# Values estimated by a neural network for known or invented materials

We ran ML-DFT-r2SCAN on PtGe on an AlN (0001) substrate and found that its γ_int is 1.8 J m-2. We ran ML-DFT-r2SCAN on La₂Ni₃ on a Ge (111) substrate and found that its γ_int is -1.6 J m-2. We ran ML-DFT-r2SCAN on AuCu on a CdSe (0001) substrate and found that its γ_int is 0.7 J m-2. When TaPd₂ on a Ge (001) substrate is calculated with ML-DFT-r2SCAN, the γ_int is 0.5 J m-2.